At the ML-r²SCAN level, Pr5Ru19P12 in P-62m shows a density of states at the Fermi level of 0.445 per eV per atom.
At the ML-r²SCAN level, ZnRh5In4 in No. 123 shows a density of states at the Fermi level of 0.218 per eV per atom.